Estimates for ideal, clean interfaces

- R-3m CuCrO2(1-102) with a Fd-3m LiGa(100) overlayer: ML-predicted r2SCAN+rVV10 (remark: this method failed a lab check: work of separation) work of separation 1.3 J/m²
- P-4m2 AlInP2(001) [zincblende (100)] with an I4/mcm Ta2B(001) overlayer: ML-predicted r2SCAN+rVV10 (remark: this method failed a lab check: work of separation) work of separation 2.8 J/m²
- Pm-3m CoGa(110) on R32 Ni3Se2(10-11): ML-predicted r2SCAN+rVV10 work of separation 2 J/m²
- C2/m SrBi2O4(100) with a Fm-3m Co(110) overlayer: ML-predicted r2SCAN+rVV10 (remark: this method failed a lab check: work of separation) work of separation 1.2 J/m²
- I4/mmm Na2HgO2(001) on P4/nmm SnO(001): ML-predicted r2SCAN+rVV10 work of separation 0.2 J/m²
- I4/m Zr5Te4(110) with a Fm-3m Pd(100) overlayer: ML-predicted r2SCAN+rVV10 work of separation 2.6 J/m²
- P63/mmc Be(10-10) with a R-3m LiPb(11-20) overlayer: ML-predicted r2SCAN+rVV10 work of separation 1.6 J/m²
- P63/mmc Tc(10-11) on Fm-3m Pt(110): ML-predicted r2SCAN+rVV10 work of separation 5.2 J/m²